| compound | functional | remark | electron barrier [eV] |
|---|---|---|---|
| cubic Lu₂Ti₂O₇(100) contacted by pyrochlore Bi₂Ir₂O₇(100) | ML-r2SCAN+rVV10 with HSE06 band edges | this method failed a lab check | 1.56 |
| orthorhombic Ba₅Sb₄(100) contacted by cubic YZn(110) | ML-r2SCAN+rVV10 with HSE06 band edges | this method failed a lab check | 0.17 |
| Fm-3m Pt(111) on P4/nmm NaZnP(001) | ML-r2SCAN+rVV10 with HSE06 band edges | this method failed a lab check | 0.99 |
| P-62m Pt2Ge(10-11) on Pnma Tl2BeF4(001) | ML-r2SCAN+rVV10 with HSE06 band edges | this method failed a lab check | 2.60 |
| cubic CaS(100) contacted by rhombohedral Ti₂O₃(112̄0) | ML-r2SCAN+rVV10 with HSE06 band edges | this method failed a lab check | 0.94 |
| Fm-3m Al(111) on I4/mmm Ba2ZnN2(110), fit 4 | ML-r2SCAN+rVV10 with HSE06 band edges | this method failed a lab check | -0.01 |
| C2/m Ni3Sn4(100) on P-3m1 MgO2H2(0001) | ML-r2SCAN+rVV10 with HSE06 band edges | this method failed a lab check | 2.78 |
| monoclinic As₂Se₃(010) contacted by cubic ScAs(100) | ML-r2SCAN+rVV10 with HSE06 band edges | this method failed a lab check | 0.72 |
| cubic BAs(110) contacted by cubic TiN(100) | ML-r2SCAN+rVV10 with HSE06 band edges | this method failed a lab check | 1.34 |
| Fm-3m ScSe(100) on Pbam Ca2SnO4(111) | ML-r2SCAN+rVV10 with HSE06 band edges | this method failed a lab check | 0.38 |
| P-6m2 LiPd(0001) on Fm-3m Rb2PtCl6(111), fit 3 | ML-r2SCAN+rVV10 with HSE06 band edges | this method failed a lab check | 0.57 |
| hexagonal MoSe₂(0001) contacted by cubic Nb₃Sn(100) | ML-r2SCAN+rVV10 with HSE06 band edges | this method failed a lab check | 0.60 |